Machine-learning estimates, not calculations

monoclinic HfO2 [P21/c], Mg on Hf's site next to Ni on Hf's site | ML-estimated HSE06 | complex binding energy for Mg_Hf[−2] + Ni_Hf[−3] → (Mg_Hf–Ni_Hf)[−5] (positive if bound): -0.95 eV
4H-carborundum, Zn substituting for C adjacent to a Cu interstitial defect (Zn_C–Cu_i) | estimated HSE06 | complex binding energy for Zn_C[0] + Cu_i[+1] → (Zn_C–Cu_i)[+1] (positive if bound): 0.96 eV
zincblende Si0.5Ge0.5 [F-43m], H interstitial defect adjacent to a K interstitial defect (H_i–K_i), ordered alloy phase | ML-HSE06 | complex binding energy for neutral pair from neutral constituents (positive if bound): 1.61 eV
α-aluminium oxide, Ca substituting for Al adjacent to Sr substituting for Al (Ca_Al–Sr_Al) | ML-estimated HSE06 | complex binding energy for neutral pair from neutral constituents (positive if bound): 0.93 eV
germanium (Ge), substitutional Re atom adjacent to a F interstitial defect (Re_Ge–F_i) | ML-HSE06 | complex binding energy for Fermi energy at the conduction band edge (positive if bound): 0.65 eV
wurtzite GaN [P63mc], C on N's site next to La on Ga's site | ML-predicted HSE06 | complex binding energy for Fermi energy at the valence band edge (positive if bound): 1.63 eV
magnesia (MgO), O vacancy adjacent to a Fe interstitial defect (V_O–Fe_i) | surrogate HSE06 | complex binding energy for Fermi energy at the valence band edge (positive if bound): -2.11 eV
low quartz (silicon dioxide), B substituting for Si adjacent to P substituting for O (B_Si–P_O) | ML-predicted HSE06 | complex binding energy for Fermi energy at the valence band edge (positive if bound): 5.32 eV
2H-tungsten(IV) selenide, Zr substituting for W adjacent to a Se vacancy (Zr_W–V_Se) | ML-predicted HSE06 | complex binding energy for Zr_W[−2] + V_Se[0] → (Zr_W–V_Se)[−2] (positive if bound): 0.33 eV
indium gallium zinc oxide (InGaZnO4) [P2/m], B substituting for In adjacent to Be substituting for Ga (B_In–Be_Ga), ordered alloy phase | ML-predicted HSE06 | complex binding energy for neutral pair from neutral constituents (positive if bound): 0.28 eV
monoclinic zirconium oxide, In substituting for Zr adjacent to Y substituting for Zr (In_Zr–Y_Zr) | ML-estimated HSE06 | complex binding energy for neutral pair from neutral constituents (positive if bound): 1.16 eV
beta-trisilicon tetranitride, Sn substituting for Si adjacent to a H interstitial defect (Sn_Si–H_i) | estimated HSE06 | complex binding energy for Sn_Si[0] + H_i[−1] → (Sn_Si–H_i)[−1] (positive if bound): 1.01 eV
diamond cubic Si [Fd-3m], Sb on Si's site next to interstitial Li | estimated HSE06 | complex binding energy for Fermi energy at the valence band edge (positive if bound): -0.4 eV
zinc-blende GaSb [F-43m], Se on Sb's site next to interstitial F | estimated HSE06 | complex binding energy for Fermi energy at the valence band edge (positive if bound): 0.28 eV
β-Ga2O3 [C2/m], Ge on Ga's site next to Mn on Ga's site | ML-estimated HSE06 | complex binding energy for Ge_Ga[+1] + Mn_Ga[+1] → (Ge_Ga–Mn_Ga)[+2] (positive if bound): -0.3 eV
bixbyite In2O3 [Ia-3], Ga on In's site next to interstitial Na | ML-estimated HSE06 | complex binding energy for Fermi level at the host's own trapped hole's level (positive if bound): 0.1 eV
C [Fd-3m], Sn on C's site next to Ti on C's site | surrogate HSE06 | complex binding energy for neutral pair from neutral constituents (positive if bound): -1.03 eV
zinc-blende InP [F-43m], Ca on In's site next to Cd on In's site | ML-HSE06 | complex binding energy for Ca_In[−1] + Cd_In[−1] → (Ca_In–Cd_In)[−2] (positive if bound): -0.31 eV
gallium(III) arsenide (GaAs), Sr substituting for Ga adjacent to a N interstitial defect (Sr_Ga–N_i) | estimated HSE06 | complex binding energy for Sr_Ga[−1] + N_i[−1] → (Sr_Ga–N_i)[−2] (positive if bound): -0.08 eV
calcium difluoride (CaF2) [Fm-3m], Y substituting for Ca adjacent to a Na interstitial defect (Y_Ca–Na_i) | estimated HSE06 | complex binding energy for Y_Ca[+1] + Na_i[+1] → (Y_Ca–Na_i)[+2] (positive if bound): -0.39 eV
zincblende zinc(II) sulfide, Sc substituting for Zn adjacent to W substituting for Zn (Sc_Zn–W_Zn) | ML-HSE06 | complex binding energy for Sc_Zn[+1] + W_Zn[0] → (Sc_Zn–W_Zn)[+1] (positive if bound): 0.27 eV
hexagonal La2O3 [P-3m1], Cd on La's site next to interstitial C | surrogate HSE06 | complex binding energy for neutral pair from neutral constituents (positive if bound): 3.19 eV
h-boron nitride [P63/mmc], La substituting for B adjacent to Mo substituting for B (La_B–Mo_B) | ML-predicted HSE06 | complex binding energy for La_B[0] + Mo_B[−1] → (La_B–Mo_B)[−1] (positive if bound): 1.09 eV
antiferrodistortive strontium titanium oxide, Al substituting for Ti adjacent to Ga substituting for Sr (Al_Ti–Ga_Sr) | surrogate HSE06 | complex binding energy for Al_Ti[−1] + Ga_Sr[+1] → (Al_Ti–Ga_Sr)[0] (positive if bound): 0.08 eV
zinc(II) oxide (ZnO), Sc substituting for Zn adjacent to a Zn vacancy (Sc_Zn–V_Zn) | ML-predicted HSE06 | complex binding energy for Sc_Zn[+1] + V_Zn[0] → (Sc_Zn–V_Zn)[+1] (positive if bound): 0.32 eV